Estimates, from a fitted model

compound | ML-estimated volume per atom V₀ [Å^3]
Ag2Bi3O8 14.9
K₂RbPrV₂O₈ 17.1
Zn₂N 12.5
Bi₂WO₄(IrO₃)₂ 12.7
Ce2Ge6H19C4O16 11.0
Na₀.₄Li₀.₆H 10.8
Dy₂NiGa₁₂ 17.9
TbGe1.95Sn0.05Ga2 20
BInSeO2 18.0
In3CuH5C3SBr 15.7
Hf₀.₉₇Ti₀.₀₃Zn₂ 16.4
CuB0.92Br0.08H12N4 8.7
Sr3Ir2O7Cl2 15.6
triclinic V₂FeKO₇ (space group P1̄) 14.6
Ho₃PdGe₂ 22
Sr4AlMoC8 17.1
K₂BiI₅O₂₀ 16.1
Au₂SiGeO₇ 14.1
Pr₃NbSb₅ 27
Rb₂Ba₃Ag₆Ge₃Se₁₃ 28
CuHgOBr 21
K₃ScS₃O₁₂ 14.8
NaH₆IrN₂ClO₂ 10.9
H₂GeC₂S₂O₂Cl₂ 18.8
CuH₄Ba₂(BrO₂)₂ 15.8
CsSbMoO₆ 16.0
HoCr₂O₂ 12.6
C₁₆Rb₂₂V₈O 27
Sr2Fe2B4O11 11.1
BeH₆C₄I₂N₂ 14.9
Li₃Si 15.9
Hf₆P₅O 16.7